Surrogate-model predictions

| Compound | Symmetry | System | Method | Remark | Result |
|---|---|---|---|---|---|
| monoclinic ZrO2 | P21/c | Ga on Zr's site next to W on Zr's site | ML-hybrid DFT (HSE06) | shallow levels aren't counted | transition level below conduction band (+1/0) 1.97 eV |
| MgO | Fm-3m | B on Mg's site next to interstitial F | ML-hybrid DFT (HSE06) | - | binding energy (positive if they attract) (B_Mg(-1) + F_i(-1) → B_Mg–F_i(-2)) 1.04 eV |
| rutile SnO2 | P42/mnm | vacancy of Sn next to interstitial Cu | ML-estimated hybrid DFT (HSE06) | shallow levels aren't counted | transition level above valence band (+2/+1) 0.55 eV |
| GaAs | - | Cl-Si pair (Cl_{As}–Si_{Ga}) | ML-hybrid DFT (HSE06) | - | binding energy (positive if they attract) (Cl_As(+2) + Si_Ga(+1) → Cl_As–Si_Ga(+3)) -0.8 eV |
| zinc-blende ZnS | - | Cl-Cl pair (Cl_{S}–Clᵢ) | ML-estimated hybrid DFT (HSE06) | - | binding energy (positive if they attract) (between neutral defects) 3.11 eV |
| zircon-type HfSiO₄ | - | In-In pair (In_{Hf}–In_{Si}) | estimated hybrid DFT (HSE06) | shallow levels aren't counted | transition level above valence band (-1/-2) 1.34 eV |
| GeO2 | P3121 | C migration by the interstitial mechanism, α-quartz, charge +4 | ML-DFT (r2SCAN) | - | migration barrier 1.38 eV |
| theta-Al₂O₃ | - | P-vacancy pair (P_{O}–Va_{O}) | surrogate hybrid DFT (HSE06) | - | binding energy (positive if they attract) (Fermi level at mid-gap) 2.26 eV |
| wurtzite AlN | P63mc | W on Al's site next to interstitial N | ML-hybrid DFT (HSE06) | shallow levels aren't counted | transition level above valence band (-2/-3) 5.5 eV |
| diamond-cubic C | Fd3̄m, #227 | diffusion of C-site Ca via C vacancies, q=-4 | ML-estimated DFT (r2SCAN) | - | migration barrier 7.79 eV |
| monoclinic HfO₂ | P2₁/c, #14 | Ni-O pair (Niᵢ–Oᵢ) | ML-hybrid DFT (HSE06) | shallow levels aren't counted | transition level above valence band (+2/+1) 1.81 eV |
| Si | - | As-Lu pair (As_{Si}–Lu_{Si}) | ML-hybrid DFT (HSE06) | - | binding energy (positive if they attract) (As_Si(+1) + Lu_Si(-1) → As_Si–Lu_Si(0)) 0.95 eV |
| GaN | - | La-F pair (La_{Ga}–Fᵢ) | ML-predicted hybrid DFT (HSE06) | shallow levels aren't counted | transition level above valence band (0/-1) 0.8 eV |
| 3C-SiC | F4̄3m, #216 | In diffusing interstitially, q=+1 | estimated hybrid DFT (HSE06) | - | migration barrier 2.5 eV |
| monoclinic Ga₂O₃ | - | Mo-C pair (Mo_{Ga}–Cᵢ) | estimated hybrid DFT (HSE06) | shallow levels aren't counted | transition level above valence band (+1/0) 3.33 eV |
| GaP | - | In-vacancy pair (In_{Ga}–Va_{P}) | ML-estimated hybrid DFT (HSE06) | - | binding energy (positive if they attract) (In_Ga(0) + v_P(-2) → In_Ga–v_P(-2)) 0.73 eV |
| garnet Y₃Al₅O₁₂ | Ia3̄d, #230 | Ga diffusing interstitially, q=+1 | ML-estimated DFT (r2SCAN) | - | migration barrier 0.73 eV |
| bixbyite In₂O₃ | - | La-In pair (La_{In}–Inᵢ) | ML-estimated hybrid DFT (HSE06) | - | binding energy (positive if they attract) (La_In(0) + In_i(+3) → La_In–In_i(+3)) 0.48 eV |
| InGaZnO₄ | P2/m, #10 | Co-H pair (Coᵢ–Hᵢ), ordered alloy structure | ML-hybrid DFT (HSE06) | - | binding energy (positive if they attract) (between neutral defects) -0.13 eV |
| TiN | - | He diffusing interstitially | estimated DFT (r2SCAN) | - | migration barrier 0.7 eV |
| β-Si3N4 | P63/m | Ti on Si's site next to interstitial C | ML-predicted hybrid DFT (HSE06) | shallow levels aren't counted | transition level above valence band (-2/-3) 5.27 eV |
| CdTe | - | diffusion of Te-site C via Te vacancies, q=+2 | ML-predicted hybrid DFT (HSE06) | - | migration barrier 1.42 eV |
| hexagonal BN | - | Ca-O pair (Ca_{B}–O_{N}) | surrogate hybrid DFT (HSE06) | - | binding energy (positive if they attract) (Ca_B(0) + O_N(+1) → Ca_B–O_N(+1)) 2.53 eV |
| 2H-WS₂ | P6₃/mmc, #194 | Al-As pair (Al_{W}–As_{S}) | surrogate hybrid DFT (HSE06) | - | binding energy (positive if they attract) (Al_W(-1) + As_S(0) + h⁺ → Al_W–As_S(0)) 0.53 eV |